Estimated by a model fitted to DFT

According to ML-predicted r2SCAN, the Si_C–V_C complex [0] in C (diamond-cubic) has a migration energy of 8.11 eV.

According to ML-estimated r2SCAN, Mn migration by the interstitial mechanism in Si3N4 [P63/m] (β-phase, charge +1) has a migration barrier of 0.17 eV.

According to ML-HSE06, interstitial Br atoms [-1] in bixbyite Sc2O3 has an activation energy for migration of 1.66 eV.

At the ML-predicted HSE06 level, the Mo-on-Ga substitution adjacent to the N_O substitutional defect in β-Ga2O3 (remark: shallow levels aren't counted) shows a ε(+4/+2) − E_V of 0.5 eV.